According to ML-r2SCAN meta-GGA, the (311) facet of Ag3SbO3 [Cmc21] has a valence band maximum below the vacuum level of 5.4 eV.

At the ML-r2SCAN meta-GGA level, the (001) surface of Na2HgSiSe4 [I-42m] shows a valence band maximum below the vacuum level of 4.7 eV.

According to ML-r²SCAN+rVV10, the (011) facet of H40Pb15C15O6 [P-1] has a valence band maximum below the vacuum level of 4.7 eV.

At the ML-r2SCAN meta-GGA level, the (120) facet of Ag2CuPTeSe3 [Pmn21] shows a valence band maximum below the vacuum level of 5.1 eV.

At the ML-r2SCAN meta-GGA level, the (010) facet of Cu2SiO4 [Pnma] shows a valence band maximum below the vacuum level of 6.6 eV.

At the ML-r2SCAN meta-GGA level, the (110) surface of SrBeF4 [I41/a] shows a valence band maximum below the vacuum level of 8.7 eV.

At the ML-r2SCAN meta-GGA level, the (001) facet of DyGdGaAlO6 [P-1] (remark: 4f levels left out) shows a valence band maximum below the vacuum level of 6.1 eV.

At the ML-r²SCAN+U+rVV10 level, the (110) facet of CrMoO4 [I41md] shows a valence band maximum below the vacuum level of 6.0 eV.

At the ML-r2SCAN meta-GGA level, the (010) facet of NaY2OF5 [P-1] shows a valence band maximum below the vacuum level of 6.7 eV.

At the ML-GGA-PBEsol level, the (010) surface of Mg2HfTiN4 [Pc] shows a valence band maximum below the vacuum level of 4.3 eV.

According to ML-r2SCAN meta-GGA, the (001) surface of AcCuTeF [P4/nmm] has a valence band maximum below the vacuum level of 3.7 eV.

At the ML-r2SCAN meta-GGA level, the (101) facet of Ba2LaBiO6 [P1] shows a valence band maximum below the vacuum level of 4.1 eV.

According to ML-r²SCAN+rVV10, the (102) facet of BeP2N4 (beryllium phosphorus nitride) [I-4] has a valence band maximum below the vacuum level of 6.2 eV.

At the ML-r2SCAN meta-GGA level, the (001) surface of Be2SiO4 [Pbca] shows a valence band maximum below the vacuum level of 7.8 eV.

At the ML-r²SCAN+rVV10 level, the (11-20) surface of NiSr4O5 [P3m1] shows a valence band maximum below the vacuum level of 3.0 eV.

At the ML-r2SCAN meta-GGA level, the (321) facet of TmHf3O3N3 [I213] (remark: 4f levels left out) shows a valence band maximum below the vacuum level of 5.1 eV.

At the ML-r2SCAN meta-GGA level, the (001) surface of Rb3Zn2Cl2F5 [I4/mmm] shows a valence band maximum below the vacuum level of 6.3 eV.

At the ML-r2SCAN meta-GGA level, the (100) facet of BaSb2O4 [I-42d] shows a valence band maximum below the vacuum level of 5.2 eV.

According to ML-r2SCAN meta-GGA, the (2-1-12) facet of PbSnTeO6 [P-31c] has a valence band maximum below the vacuum level of 6.6 eV.

According to ML-r2SCAN meta-GGA, the (100) facet of LaPuN2I [P21/m] has a valence band maximum below the vacuum level of 5.0 eV.

According to ML-r2SCAN meta-GGA, the (122) surface of C10H4I2O3 [P-1] has a valence band maximum below the vacuum level of 5.8 eV.

According to ML-r²SCAN+rVV10, the (114) surface of BaHf2Mn5SiSe12 [Cmcm] has a valence band maximum below the vacuum level of 5.1 eV.

According to ML-r²SCAN+rVV10, the (201) facet of Ra3SnS4 [Cmmm] has a valence band maximum below the vacuum level of 3.8 eV.

According to ML-r2SCAN meta-GGA, the (100) facet of CsRbSn2P2 [P21/m] has a valence band maximum below the vacuum level of 2.3 eV.

At the ML-r²SCAN+rVV10 level, the (0001) facet of Ge2Cl [P-3m1] shows a valence band maximum below the vacuum level of 5.9 eV.

At the ML-r²SCAN+U level, the (101) facet of HfZrNb2Cu3O12 [P-1] shows a valence band maximum below the vacuum level of 6.7 eV.

According to ML-r2SCAN meta-GGA, the (10-10) facet of CsHoO2 [P63/mmc] (remark: 4f levels left out) has a valence band maximum below the vacuum level of 3.2 eV.

According to ML-r2SCAN meta-GGA, the (110) facet of Bi3NbO7 [P-1] has a valence band maximum below the vacuum level of 4.8 eV.

According to ML-r²SCAN+rVV10, the (100) facet of Y2Zr2S7 [Imm2] has a valence band maximum below the vacuum level of 5.9 eV.

At the ML-r²SCAN+rVV10 level, the (11-23) facet of Dy(HCO2)3 (dysprosium formate) [R3m] (remark: 4f levels left out) shows a valence band maximum below the vacuum level of 6.5 eV.

At the ML-r²SCAN+rVV10 level, the (001) facet of BaB3N3F2 [P-1] shows a valence band maximum below the vacuum level of 5.1 eV.

At the ML-r2SCAN meta-GGA level, the (11-20) facet of Mg3TeO6 (magnesium orthotellurate) [R-3] shows a valence band maximum below the vacuum level of 5.8 eV.